Surrogate-model predictions

compound & functional & work of separation [J m⁻²] \\
\hline
KErS2(10-14) on top of lanthanum oxybromide (001) & ML-r²SCAN+rVV10 & 0.5 \\